Learned estimates of DFT results for possibly hypothetical materials

We ran ML-r2SCAN on ordered Po₇Se₀.₂₅S₀.₇₅ [P4̄c2, #116] and found that its density is 8.5 g/cm^3.